Estimates, from a fitted model

TaMnN4 has an ML-estimated enthalpy of formation of -0.54 eV/atom at room temperature.
material=SbH5, property=ML-estimated ΔH_f, value=0.30 eV atom⁻¹